Task: estimate the ML-r2SCAN meta-GGA result for BaLa8Cu4 (space group C2/m, no. 12).
Answer: estimated E_gap 0.00 eV

Q: What does ML-r2SCAN meta-GGA give for Sr2Ca4TbIr (space group R-3m, no. 166) (remark: 4f levels left out)?
A: The estimated E_gap is 0.00 eV.

Task: estimate the ML-r2SCAN meta-GGA result for Li6Pu4Pa2Pd2Se15 (space group C2/m, no. 12).
Answer: estimated E_gap 0.06 eV

Q: What does ML-r2SCAN meta-GGA give for CaPdGe2 (space group Cmcm, no. 63)?
A: The estimated E_gap is 0.00 eV.